Estimates, from a fitted model

compound | ML-estimated Debye temperature [K]
VB4Ru (Cmmm) 796
CeAg4Pb12 (Im-3) 131
TaSe0.74Te1.26 161
CaCo5 (P6/mmm) 377
LaCoSi3 456
C8Al2.76Si10Ge33.24 448
Ta0.954Nb3.816Te4 (I4/m) 235
Pb10Sc11 223
scandium(III) hydride 708
EuGeSb 210
Rb3Ti3Zn4SbO14 364
Y4GeRu 259
RuFe2 477
LaIrSn4Si2 254
BGeAl3 497
Na2Sn2Sb2O 178
CaLiAs 386
Ba0.87Sr0.13Pb3 130
MnNiFeSi 460
SrP0.9As0.1Se3 201
LaV4NiO6 486
As3Ba4O10 310
Ni4Sb8.91Sn3.09 235
Mn2.66Y5Ho0.12La1.88 193
Nb0.5Co2.5 430
H0.4Ne0.6 144
As0.01Ar0.99 93.4
LaSi12Os4 495
Sr2Mg3As2O2 374
Zn13Te 284
SnSb0.98Si0.02 204
PrBiPt 204